Calculated results with some random noise added

When a fluorine atom at an interstitial site beside substitutional carbon on the oxygen sublattice in monoclinic HfO2 is calculated with approximate HSE06 (remark: C_O–F_i(+5) can rearrange into a lower defect; C_O–F_i(+5) may not be converged; C_O–F_i can rearrange into a lower defect; the host may rearrange around C_O(+6); C_O(+6) may not be converged; F_i(+1) can rearrange into a lower defect; F_i can rearrange into a lower defect), the equilibrium binding energy at the host's own trapped hole's level is 0.19 eV. When the C_Ga substitutional defect and C on the Ga sublattice on neighbouring sites in wurtzite GaN [P63mc] is calculated with approximate HSE06, the transition level for 0/-1 relative to the VBM is 3.12 eV. When an Al atom occupying a Si site paired with B on the Si site in 4H-SiC [P63mc] is calculated with approximate HSE06, the charge transition level (-1/-2) below the conduction band minimum is 2.31 eV.